Estimates for ideal, clean interfaces

{"compound": "hexagonal Hf (0001) with a tetragonal TiAl₃ (001) overlayer", "method": "surrogate r2SCAN+rVV10", "W_sep [J m⁻²]": 4.18}